Provenance: each value below was estimated by a machine-learned model emulating the named method, and none was calculated or measured. Some random noise has been added.

ML-HSE06 hybrid DFT | the Br-N pair (Br_O–N_O) in antiferrodistortive STO | complex binding energy (positive means attraction) for neutral defects | 2.27 eV
With the ML-r2SCAN meta-GGA functional, the segregation energy (energy change on moving the dopant from inside the semiconductor to its most stable interface site) for the Cl interstitial at the plane of contact between Al2Si2O7 and Ge(001) (remark: an idealized interface; a learned potential made the glass) works out to -2.39 eV.
For the association energy for neutral pair from neutral constituents (energy released on pairing) of the (Pt_i + H_O) complex in baddeleyite (ZrO2), ML-HSE06 hybrid DFT yields about 3.25 eV.
For interstitial Hf next to interstitial Pd in zinc-blende SiGe (F-43m, an ordered alloy), ML-HSE06 hybrid DFT gives the binding energy (positive if they attract) (between neutral defects) as about 1.26 eV.
At the ML-r2SCAN meta-GGA level, the segregation energy per atom (most stable interface position minus a position inside the semiconductor) for one Zn atom in an interstitial position at the boundary between Si(001) and a film of Tb2O3 (remark: an idealized interface; a learned potential made the glass) is -2.3 eV.
If ML-HSE06 hybrid DFT is used for the Co_Si–C_i center in zincblende Si0.5Ge0.5 (F-43m, No. 216, an ordered alloy), the resulting binding energy (positive if they attract) (between neutral defects) is 1.9 eV.
We report the ML-r2SCAN meta-GGA interface segregation energy (lowest-energy interface site minus semiconductor bulk site) for one B atom in place of a host Si atom at the plane of contact between YGa6 and Si(001) (remark: an idealized interface) as about -1.0 eV.
[ML-HSE06 hybrid DFT] The pair binding energy for neutral defects (energy released on pairing) for the Pt–N complex (Pt(i)–N(F)) in cubic calcium fluoride (Fm-3m) is 6.48 eV.
Next is S_O–Si_Y in C-type yttrium oxide, where ML-HSE06 hybrid DFT puts the E_bind for neutral pair from neutral constituents (> 0 is attractive) at 0.9 eV.
Using ML-HSE06 hybrid DFT, we find that the pair stabilization energy (energy saved by combining two neutral defects into a neutral complex) for a pair of adjacent defects in single-layer WS2 comprising substitutional Se on the S site and the N_S substitutional defect is 0.9 eV.
[ML-r2SCAN+rVV10] The separation energy per unit area (after relaxation, impurity kept on the side that minimizes the energy) for W5Si3-structured W5Si3(101) coated with Cu(001), with 11.6 atoms of N per square nanometre at the boundary (remark: this method has passed no lab check, and failed one on pairs that react) is about 2.0 J/m^2.
Within ML-HSE06 hybrid DFT, the binding energy of the complex (neutral defects, energy cost of separating the pair) for the Sn_Si-Au_i complex in zincblende Si0.5Ge0.5 (long-range-ordered alloy) comes to about 0.41 eV.
This section concerns Cᵢ-Mo_Si in elemental silicon-I, whose pair binding energy for neutral defects (positive = bound) in ML-HSE06 hybrid DFT is 2.3 eV.
